# Estimates from a network trained on simulations for known or invented materials (not first-principles results)

Calculations on Ca2LaNbO6 in R-3 with ML-r2SCAN yield a CBM effective mass of 1.48 m_e.
Calculations on triclinic Zn4MnFe3O12 in P1 with ML-r2SCAN+U yield a CBM effective mass of 4.1 m_e.
With ML-r2SCAN, we obtain for monoclinic NaErTl3MoNF9 in Cm a CBM effective mass of 0.82 m_e.
With ML-r2SCAN, we obtain for monoclinic Cu2HfSSe2 in C2/m a CBM effective mass of 0.78 m_e.